Neural-network predictions for materials that may not exist (not first-principles results).

* Cl₈Mn₃Pb (space group R-3m): ML-HSE estimated minimum direct band gap 4.5 eV
* Bi₁₆Ga₇HgLi₇Rb₁₈ (space group P2₁2₁2₁): ML-HSE estimated minimum direct band gap 1.0 eV
* AgCaI₆K₂Li₃Te (space group R-3m): ML-r²SCAN+rVV10 estimated minimum direct band gap 3.1 eV
* Ra2ZnMoO6 (space group Fm-3m): ML-HSE estimated minimum direct band gap 3.7 eV
* Bi₂SbSe₆Tb (space group P-1): ML-r²SCAN+rVV10 (remark: 4f levels left out) estimated minimum direct band gap 1.1 eV
* YH13N10Cl2O2 (space group P-1): ML-r²SCAN+rVV10 estimated minimum direct band gap 5.0 eV
* Si3O4N2H2 (space group I-42m): ML-r²SCAN+rVV10 estimated minimum direct band gap 5.5 eV
* AsBa₂HgP (space group Cmc2₁): ML-HSE estimated minimum direct band gap 0.7 eV
* K₄O₅W (space group P-1): ML-r²SCAN estimated minimum direct band gap 3.9 eV
* HKMoO₄ (space group P2₁2₁2₁): ML-HSE estimated minimum direct band gap 5.6 eV
* La3CoO6 (space group R-3): ML-r²SCAN estimated minimum direct band gap 1.7 eV
* LiO₆PuSr₂ (space group P2): ML-HSE estimated minimum direct band gap 3.4 eV